A fitted model's guesses for materials that may not exist (not simulated directly)

crystal; symmetry; method; ion-clamped dielectric constant
monoclinic CsTl2MoAs3O14; #15; ML-HSE; 3.42